Surrogate-model predictions

compound	functional	remark	W$_{sep}$ [J m-2]
Pnma SrCaSn (001) with a P6$_{3}$/mmc Hf (10$\bar{1}$1) overlayer	estimated r2SCAN+rVV10	this method failed a lab check: work of separation	1.7
Fm$\bar{3}$m Rb$_{2}$SnCl$_{6}$ (110) with a R32 Ni$_{3}$Se$_{2}$ (01$\bar{1}$2) overlayer	estimated r2SCAN+rVV10	this method failed a lab check: work of separation	0.2
interface between K (110) and TiSi-terminated Ti$_{5}$Si$_{3}$ (10$\bar{1}$1)	estimated r2SCAN+rVV10	this method has passed no lab check, and failed one on pairs that react	0.9
P4$_{2}$/mnm ZnF$_{2}$ (100) with a Cmcm CaTi$_{2}$O$_{4}$ (001) overlayer	estimated r2SCAN+rVV10	this method failed a lab check: work of separation	2.3
P63/mmc Be(0001) on P3121 IrGe4(0001)	estimated r2SCAN+rVV10	-	2.7
Cmc2$_{1}$ K$_{2}$Se$_{3}$ (010) with a Pnma CoB (210) overlayer	estimated r2SCAN+rVV10	this method failed a lab check: work of separation	1.4
P6$_{3}$mc Ru$_{7}$B$_{3}$ (11$\bar{2}$0) with a Fd$\bar{3}$m YPt$_{2}$ (110) overlayer	estimated r2SCAN+rVV10	-	3.9
Pm$\bar{3}$m RbAu (110) with a Cmce CoGe$_{2}$ (110) overlayer	estimated r2SCAN+rVV10	this method failed a lab check: work of separation	1.1
R$\bar{3}$m KLaTe$_{2}$ (0001) with a P6$_{3}$/mmc MoTe$_{2}$ (0001) overlayer	estimated r2SCAN+rVV10	-	0.2
F$\bar{4}$3m BP (110) with a P$\bar{3}$m1 Mg$_{3}$Sb$_{2}$ (10$\bar{1}$1) overlayer	estimated r2SCAN+rVV10	-	0.7
interface between Hf (0001) and CeO$_{2}$ (110)	estimated r2SCAN+rVV10	this method failed a lab check: a work of adhesion's change between two substrates	3.3
Fm$\bar{3}$m NdTe (100) with an I4/mmm In (001) overlayer	estimated r2SCAN+rVV10	-	1
Pnnm CuSe$_{2}$ (010) with a Fm$\bar{3}$m ScS (100) overlayer	estimated r2SCAN+rVV10	-	1.4
F$\bar{4}$3m NbFeSb (110) with a Fm$\bar{3}$m TbAs (100) overlayer	estimated r2SCAN+rVV10	this method failed a lab check: work of separation	1.8
P4132 Ta3Al2C(110)/Fm-3m Cs2PtCl6(110)	estimated r2SCAN+rVV10	this method failed a lab check: work of separation	1.6
R$\bar{3}$m CdCl$_{2}$ (0001) with a Fd$\bar{3}$m Ge (100) overlayer	estimated r2SCAN+rVV10	-	0.2
Fddd TiSi$_{2}$ (010) with an I4/m Ta$_{4}$N$_{5}$ (100) overlayer	estimated r2SCAN+rVV10	-	2.6
Pnma LaYO$_{3}$ (100) with a P$\bar{4}$m2 InGaAs$_{2}$ (112) [zincblende (110)] overlayer	estimated r2SCAN+rVV10	-	1.3
P$\bar{3}$m1 BaMg$_{2}$Bi$_{2}$ (0001) with a Fm$\bar{3}$m TmN (100) overlayer	estimated r2SCAN+rVV10	-	0.9
R-3 MgPSe3(0001) on P42/mnm FeF2(001)	estimated r2SCAN+rVV10	-	0.4
Fd$\bar{3}$m La$_{2}$Zr$_{2}$O$_{7}$ (110) with a Pnma SrTa$_{2}$O$_{6}$ (001) overlayer	estimated r2SCAN+rVV10	-	1.4
I4/mmm Ca$_{4}$As$_{2}$O (001) with a P6$_{3}$/mmc CuS (0001) overlayer	estimated r2SCAN+rVV10	this method failed a lab check: work of separation	1.2
I4/mmm Ba$_{2}$PbO$_{4}$ (110) with a Cmcm YGe$_{3}$ (010) overlayer	estimated r2SCAN+rVV10	this method failed a lab check: work of separation	3
P-4m2 AlGaAs2(100) [zincblende (110)] on F-43m GaP(100)	estimated r2SCAN+rVV10	-	1.1